Approximate values: calculated results with some random noise added.

Modelling Pb in place of Ge or Si at the interface of Si0.75Ge0.25 on Si(110) (1.19×10¹⁴ per cm²) (remark: the alloy is an ordered stand-in) with approximate HSE, one finds that the energy of segregation to the interface from within Si0.75Ge0.25 is -0.1 eV.
Within the approximate r²SCAN approximation, the upper-bound estimate of the three-dimensional migration energy barrier for F migration by the interstitial mechanism in SiC (P63mc, 4H, charge -1) takes the value 4.22 eV.
Next is substitutional Te on Ge or Si sites at the Si/Si0.75Ge0.25(001) heterointerface (sheet concentration of 0.83×10¹⁴ atoms/cm²) (remark: the alloy is an ordered stand-in), where approximate r²SCAN puts the energy of segregation from the silicon interior to the interface at -0.02 eV.
Evaluating the migration barrier height along [0 0 1] for In migration by the interstitial mechanism in HfO2 (Pca21, polar orthorhombic, charge +3) (remark: r2SCAN's barrier changed by +0.53 eV from the smaller supercell to the larger, so it may not be converged in the cell's size) with approximate r²SCAN gives about 1.93 eV.
Applied to migration of the S_{O}–v_{O} pair in ZnO (zinc oxide) (P63mc, wurtzite, q = 0) (remark: In r2SCAN, at the highest saddle, a mostly filled level lies 0.18 eV above the host's conduction edge, so with that method's gap the defect may not hold this charge there), approximate HSE gives the (0 0 1) in-plane migration barrier as 3.18 eV.
The entry for the Mg_{B}-S_{N} complex in BN (F-43m) records the approximate HSE association energy (positive if bound) for n-type limit, EF = Ec as about -0.14 eV.
Approximate HSE | the C_{O}-F_{i} complex in monoclinic HfO2 (remark: C_O–F_i(+3) can rearrange into a lower defect; C_O–F_i(+1) can rearrange into a lower defect; C_O–F_i can rearrange into a lower defect) | E(+3/+1) - E_VBM | 2.66 eV
With approximate r²SCAN, the energy of segregation to the interface from within Si0.25Ge0.75 for Al_Ge or Al_Si at the Ge/Si0.25Ge0.75(001) heterointerface (sheet concentration of 0.79×10¹⁴ atoms/cm²) (remark: the alloy is an ordered stand-in) is about -0.2 eV.
The table lists the approximate r²SCAN ΔE relative to the closest pair (lowest found, q = -1, d = 4.56 Å) for the Al_{Zn}-v_{Zn} complex in B4 ZnO as about 0.39 eV.
